Estimates, from a fitted model

For each compound: ML-estimated bulk modulus B [GPa]; ML-estimated enthalpy of formation [eV/atom]; ML-estimated Debye temperature [K]
AlGe2: 67 -0.05 320
Cu4CdY: 104 -0.24 294
Mg2CoReO6: 173 -2.20 504
Fe3.6Zn0.4Nb2O9: 154 -2.17 450
Hf7O8: 219 -2.92 401
CaH8Br2O4: 25.6 -1.33 292
LiCeO2: 102 -3.21 423
K4Zn9GeSb2As6: 38.1 -0.41 229
MgPt: 134 -0.80 297
SrGeSO6 (P312, no. 149): 99 -2.19 487
Tm3Pt (Pm-3n, no. 223): 72 -0.78 159
Mn4Ge2O7(OH)2: 92 -1.89 432
SrAs4O9: 43.6 -1.75 311
BaCS3: 26.2 -1.13 206
ZrAsS: 114 -1.38 387
K2NaCrCl6: 22.4 -1.92 238
CsEuFe4As6P2: 84 -0.52 320
EuFe2Sb0.1As1.9: 44.6 -0.66 239
Ga2Fe3Si3O12: 175 -2.43 622
Ba2Fe3P2O2: 85 -1.54 348
CrCdO2 (R-3m, no. 166): 137 -1.73 386
boron monoselenide (BSe): 41.0 -0.39 341
Eu0.95Ca0.05Ag2: 46.9 -0.29 174
La2Ge4RuPt: 111 -0.83 274